# Predictions of a model fitted to DFT

Within ML-r²SCAN+rVV10, Sn(100) bonded to AlPO₄(101̄2) (berlinite structure) (remark: this method failed a lab check) is found to have an ideal work of separation of 0.28 J m-2. Within ML-r²SCAN+rVV10, Al(111) on RhSi(110) (FeSi structure) (remark: this method failed a lab check) is found to have an ideal work of separation of 2.29 J m-2. Within ML-r²SCAN+rVV10, Ba(110) bonded to NbN(001) (rock salt structure) (remark: this method failed a lab check) is found to have an ideal work of separation of 1.15 J m-2. Ir(001) bonded to BN(110) (zinc blende structure) was studied in ML-r²SCAN+rVV10 (remark: this method failed a lab check), where its ideal work of separation equals 2.53 J m-2. Within ML-r²SCAN+rVV10, Rh(111) bonded to Pd₂Si(101̄1) (Fe2P structure) (remark: this method failed a lab check) is found to have an ideal work of separation of 3.50 J m-2. Within ML-r²SCAN+rVV10, Ir(001) bonded to Al-terminated Ti₂AlC(0001) (211 MAX structure) (remark: this method failed a lab check) is found to have an ideal work of separation of 5.48 J m-2. W(110) bonded to SnO₂(101) (rutile structure) was studied in ML-r²SCAN+rVV10 (remark: this method failed a lab check), where its ideal work of separation equals 3.67 J m-2. CuPd(110) on Al-ended AlB2(10−14) (aluminium diboride structure) was studied in ML-r²SCAN+rVV10 (remark: this method failed a lab check), where its ideal work of separation equals 3.30 J m-2.